Compound, Space group, Method, Total density of states (TDOS) at EF [per eV per atom]
Y2Co2Zn, "P-1, #2", ML-r²SCAN, 0.584